Throughout this document, values are a machine-learned model's estimates of what the named functional would produce, not calculations or measurements. Some random noise has been added.

The interfacial segregation energy (energy at the preferred interface site, taking the semiconductor interior as zero) obtained with ML-predicted DFT (r2SCAN) for the PdGa/Si (001) heterointerface hosting a substitutional In atom (remark: an idealized interface) is -1.4 eV.
The short answer is that the ML-predicted DFT (r2SCAN) interfacial segregation energy for the Mn5Ge3/SiGe (110) interface with the B interstitial (remark: an idealized interface) is about -3.74 eV.
With exchange and correlation described by ML-predicted DFT (r2SCAN), the segregation energy for the S_i defect at the interface of Y5Ge3 (Mn5Si3 type) on Ge (111) (remark: an idealized interface) is -5.7 eV.
If ML-predicted DFT (r2SCAN) is used for the Mn_i defect at the interface that SiGe (110) forms with Pd2Si (remark: an idealized interface), the resulting segregation energy (best interface site versus semiconductor bulk, negative values favour pile-up) is -1.91 eV.
The ML-predicted DFT (r2SCAN) prediction for the interfacial dopant segregation energy of one As atom in place of a host Si atom at the boundary between Si (111) and a film of Ti3Ga (remark: an idealized interface) is about -1.3 eV.
The value we adopt for the ML-predicted DFT (r2SCAN) interface segregation energy of one Fe atom in an interstitial position in the interfacial region of Zr5Ge3 (Mn5Si3 type)/Si (111) (remark: an idealized interface) is -2.8 eV.
Estimated interface segregation energy for one Zn atom in an interstitial position at the interface that Si (111) forms with Pd5In3 (remark: an idealized interface) (ML-predicted DFT (r2SCAN)): about -1.7 eV.
